# A fitted model's guesses for real and hypothetical materials

compound  theory  remark  result
amorphous Si52Al35Sc8Ti5 oxide  ML-HSE06  a learned potential made the glass  estimated gap with tail states 4.82 eV
amorphous Se41Ga14Sb4S41  ML-r2SCAN+D3  a learned potential made the glass  estimated gap without tail states 1.30 eV